Machine-learning estimates, not calculations

Calculations on the tetragonal tungsten disilicide (110)/orthorhombic CsS(010) interface with surrogate r²SCAN+rVV10 (remark: this method failed a lab check: work of separation) yield a work of separation of 0.97 J m-2.
Calculations on P4/mmm TiAl(101) on P-3m1 BaMg2P2(10-11) with surrogate r²SCAN+rVV10 (remark: this method failed a lab check: work of separation) yield a work of separation of 1.05 J m-2.